Estimates, from a fitted model

# ML-estimated enthalpy of formation [eV/atom]; ML-estimated bulk modulus [GPa]; ML-estimated thermal expansion coefficient [10⁻⁶ K⁻¹]
LiZn2PO5 -2.33 93 10
TmRu2 -0.34 185 9
Li2CdF4 -2.84 59 21
K3NdNi2OF8 -2.96 65 19
Zn3Lu -0.37 83 17
CdBrF5 -1.48 21.3 27
LaZr2SBr8Cl -1.85 16.3 23
Ni3Sb6PbO14 -1.43 61 10
SrZnH4 -0.36 33.9 19
K2LiYCl6 -2.43 21.5 32
RhF4 -1.55 25.2 21
Fe2(SeO4)3(H2O)9 -1.04 29.7 22
V0.92I0.8648Br0.0552O4 -1.52 43.4 18
Rb2LiTeRhO5 -1.58 45.0 23
KSrHfBrO5 -2.36 79 19
CsYSnBr6 -1.69 11.7 30
KPN2 -0.83 102 11
NaErF4 -4.00 76 17
ZrFe -0.19 137 7.7
Br2O5 0.03 17.1 44
Rb3Ta2CuF15 -3.19 23.7 21
ordered Li0.375Cs0.625H -0.35 10.8 31
NbCuGe -0.34 162 11
YPd -0.86 92 15